A fitted model's guesses for possibly hypothetical materials (not calculations)

According to ML-r²SCAN, a neutral barium monovacancy in K3BaSrTa8Pd7 (space group No. 160) has a change in net magnetic moment per vacancy of 0.001 μB.
At the ML-r2SCAN+rVV10 level, Na2AgRhCl6 (space group No. 225) shows a cohesive energy of 3.18 eV/atom.
At the ML-r²SCAN level, Sc3RhAl3Ge2 (space group No. 189) shows a Poisson ratio (ν) of 0.205.
At the ML-r²SCAN level, Au2Co3Ag3 (space group C2/m) shows an unscreened intraband plasma energy of 5.40 eV.
At the ML-r²SCAN level, Sc2Nb3Al4 (space group No. 69) shows an elastic tensor component C66 of 84.7 GPa.
According to ML-r²SCAN, K4Np3Ta2Ti3N10 (space group No. 148) has a μ_0M_s of 0.200 T.
At the ML-r2SCAN and r2SCAN+rVV10 level, Sr2TeF2 (space group I4/mmm) shows an electronic polarizability volume of 13.0 Å³ per formula unit.
According to ML-r2SCAN with spin–orbit coupling, YAlSe3 (space group No. 9) has a hole-band spin splitting of 4.56 meV.
According to ML-r²SCAN, Lu3Ga4Si2 (space group P-62m) has a B/G of 1.84.
At the ML-r2SCAN+rVV10 with HSE06 band edges level, tetragonal CuInS2(101) with a tetragonal SrO2(001) overlayer shows a conduction-band edge of SrO2 above that of CuInS2 of 2.58 eV.
According to ML-r²SCAN, La3Ag3Ga (space group No. 12) has a ħω_p (max) of 2.75 eV.
At the ML-r2SCAN+U shifted to the HSE06 gap level, Pd2Ta6O19 (space group Cmcm) shows an E_onset (direct absorption, α = 10/μm) of 3.44 eV.